Estimates for ideal, clean interfaces

ML-estimated r2SCAN+rVV10 run on tetragonal Ta4N5 (001) on top of orthorhombic CaSO4 (010) (remark: this method failed a lab check: work of separation) finished: W_sep = 1.12 J m⁻²
ML-estimated r2SCAN+rVV10 run on cubic Cr (100) on top of cubic YIr2 (110) finished: W_sep = 4.21 J m⁻²
ML-estimated r2SCAN+rVV10 run on Pm-3m TmTl(110) on Pnma PtSi(011) finished: W_sep = 2.46 J m⁻²
ML-estimated r2SCAN+rVV10 run on hexagonal AlTi4N3 (0001) on top of SiC (111)B [F-43m] (remark: this method failed a lab check: work of separation) finished: W_sep = 6.16 J m⁻²
ML-estimated r2SCAN+rVV10 run on I4/mmm Y2BiO2(001) on I41/amd YSi2(101) finished: W_sep = 2.17 J m⁻²
ML-estimated r2SCAN+rVV10 run on tetragonal BaHI (001) on top of rhombohedral AlF3 (10-14) finished: W_sep = 0.42 J m⁻²
ML-estimated r2SCAN+rVV10 run on Imma NiFe2O4(100) [spinel (110)] on F-43m CdSe(110) finished: W_sep = 1.22 J m⁻²
ML-estimated r2SCAN+rVV10 run on Ce(001) on HfO2(101) (tetragonal zirconia structure) (remark: this method failed a lab check: a work of adhesion's change between two substrates) finished: W_sep = 1.91 J m⁻²
ML-estimated r2SCAN+rVV10 run on cubic TiTc (100) on top of orthorhombic ThSe2 (100) (remark: this method failed a lab check: work of separation) finished: W_sep = 2.35 J m⁻²
ML-estimated r2SCAN+rVV10 run on orthorhombic Y3Ge4 (001) on top of monoclinic MoO2 (10-1) finished: W_sep = 1.79 J m⁻²
ML-estimated r2SCAN+rVV10 run on Pmmn Ag3Sn(100) on P-4m2 AlInAs2(100) [zincblende (110)] (remark: this method failed a lab check: work of separation) finished: W_sep = 1.01 J m⁻²
ML-estimated r2SCAN+rVV10 run on cubic GeTe (111) on top of cubic Gd2Sn2O7 (110) finished: W_sep = 0.59 J m⁻²
ML-estimated r2SCAN+rVV10 run on Pm-3m NdCd(110) on Pm-3n Mo3Si(100) finished: W_sep = 2.92 J m⁻²
ML-estimated r2SCAN+rVV10 run on CuAu (101)/Ti-ended Mn5Si3-type Ti5Si3 (0001) (remark: this method has passed no lab check, and failed one on pairs that react) finished: W_sep = 3.41 J m⁻²
ML-estimated r2SCAN+rVV10 run on orthorhombic Ta5B6 (010) on top of tetragonal NbRu (101) finished: W_sep = 6.02 J m⁻²
ML-estimated r2SCAN+rVV10 run on tetragonal ScVO4 (101) on top of tetragonal BaTiO3 (110) finished: W_sep = 1.37 J m⁻²
ML-estimated r2SCAN+rVV10 run on Im-3m Ta(100) on I41/a CaZnF4(001) (remark: this method failed a lab check: work of separation) finished: W_sep = 1.74 J m⁻²
ML-estimated r2SCAN+rVV10 run on tetragonal Ba3TiS5 (001) on top of cubic CsF (100) finished: W_sep = 0.58 J m⁻²
ML-estimated r2SCAN+rVV10 run on hexagonal LiPd (10-11) on top of cubic YZn (110) finished: W_sep = 2.49 J m⁻²
ML-estimated r2SCAN+rVV10 run on I4/mmm Gd2BiO2(001) on Fd-3m ZrMo2(100) finished: W_sep = 3.18 J m⁻²
ML-estimated r2SCAN+rVV10 run on cubic VH2 (111) on top of cubic C (111) (remark: this method failed a lab check: work of separation) finished: W_sep = 4.05 J m⁻²
ML-estimated r2SCAN+rVV10 run on tetragonal IrO2 (110) on top of cubic MgRh2O4 (100) (remark: this method failed a lab check: work of separation) finished: W_sep = 3.49 J m⁻²
ML-estimated r2SCAN+rVV10 run on orthorhombic Sb2S3 (100) on top of cubic Mg2Si (111) finished: W_sep = 0.53 J m⁻²
ML-estimated r2SCAN+rVV10 run on rhombohedral KHoS2 (10-14) on top of orthorhombic Bi2GeO5 (110) finished: W_sep = 0.75 J m⁻²